A fitted model's guesses (not simulated directly).

the Mg7Be12GeSe12S8 (001) surface (space group P2_1) (from the bulk band edges) was studied in ML-HSE06, where its E_vac − E_VBM equals 5.78 eV.

Within ML-r2SCAN+U, the (010) surface of Sr2FeO4 (space group P21/c) (from the bulk band edges) is found to have an E_vac − E_VBM of 4.10 eV.

The (102) surface of SrLa2ZnS5 (space group I4/mcm) (from the bulk band edges) was studied in ML-r2SCAN, where its E_vac − E_VBM equals 5.28 eV.

Within ML-HSE06, the (010) surface of C5H10Cl2O2 (space group Cc) (from the bulk band edges) is found to have an E_vac − E_VBM of 7.25 eV.

The (010) surface of B (space group Pnnm) (from the bulk band edges) was studied in ML-HSE06, where its E_vac − E_VBM equals 5.72 eV.

the SnSi2O5 (001) surface (space group P-1) (from the bulk band edges) was studied in ML-HSE06, where its E_vac − E_VBM equals 5.94 eV.

Within ML-r2SCAN+rVV10, the (101) surface of Lu2SnS5 (space group Pmmn) (from the bulk band edges) is found to have an E_vac − E_VBM of 6.16 eV.

Within ML-r2SCAN+rVV10, the Mg2Be4SiSe8 (110) surface (space group Pna2_1) (from the bulk band edges) is found to have an E_vac − E_VBM of 6.35 eV.

the ordered Mg0.5Hg0.5Se (001) surface (space group Cm) (from the bulk band edges) was studied in ML-HSE06, where its E_vac − E_VBM equals 6.23 eV.

Within ML-r2SCAN+rVV10, the NbPS4 (011) surface (space group I222) (from the bulk band edges) is found to have an E_vac − E_VBM of 5.60 eV.

Within ML-HSE06, the (01-11) surface of Co2InF9 (space group P-3m1) (from the bulk band edges) is found to have an E_vac − E_VBM of 11.57 eV.

Within ML-r2SCAN+rVV10, the (130) surface of CaLa2Cd2Ag2Se5S2 (space group Cmcm) (from the bulk band edges) is found to have an E_vac − E_VBM of 5.01 eV.